Machine-learning estimates, not calculations

estimated r2SCAN+rVV10 predicts that a film of NiB(111) (Cmcm) on Ni3Sn4(001) (C2/m) has a work of separation of 2.4 J/m².

estimated r2SCAN+rVV10 predicts that a film of MoSi2(001) (I4/mmm) on LaMg3(111) (Fm-3m) has a work of separation of 2.9 J/m².